Surrogate-model predictions

wurtzite gallium nitride [P6<sub>3</sub>mc, hexagonal], Sc–N complex (Sc<sub>Ga</sub>–N<sub>i</sub>) by surrogate hybrid DFT (HSE06) (remark: shallow levels aren't counted) -> transition level ε(0/−1) measured from the VBM 2.44 eV
monoclinic hafnium oxide [P2<sub>1</sub>/c, monoclinic], Na–Nb complex (NaHf–NbHf) by ML-predicted hybrid DFT (HSE06) (remark: shallow levels aren't counted) -> transition level ε(0/−2) measured from the VBM 1.38 eV
quartz (silica) [P3<sub>2</sub>21, trigonal], Hf–S complex (HfSi–SO) by estimated hybrid DFT (HSE06) (remark: shallow levels aren't counted) -> transition level ε(+2/+1) measured from the VBM 1.23 eV
alpha-Al2O3 [R-3c], F on O's site next to interstitial Cu by surrogate hybrid DFT (HSE06) (remark: shallow levels aren't counted) -> transition level ε(+2/0) measured from the VBM 6.23 eV